Output of a DFT surrogate for possibly hypothetical materials.

* Ge2 La1 [I4_1/amd]: ML-r2SCAN meta-GGA S-wave velocity VS 1.60 km/s
* Ag4 Bi1 O2 S1 [P2/m]: ML-r2SCAN+rVV10 S-wave velocity VS 1.33 km/s
* S2Ir3AuAl2 [P21]: ML-r2SCAN meta-GGA S-wave velocity VS 2.19 km/s
* Li2 O3 Sn1 [Pnma]: ML-r2SCAN meta-GGA S-wave velocity VS 3.63 km/s
* Bi2MnInO6 [P1]: ML-r2SCAN+U S-wave velocity VS 2.34 km/s
* Co2 Cr2 Zr1 [Immm]: ML-r2SCAN meta-GGA S-wave velocity VS 2.83 km/s
* Fe1 Hf2 In2 Pd1 [I-42d]: ML-r2SCAN meta-GGA S-wave velocity VS 2.19 km/s
* La5 Mg1 Y4 [P4/mmm]: ML-r2SCAN meta-GGA S-wave velocity VS 2.01 km/s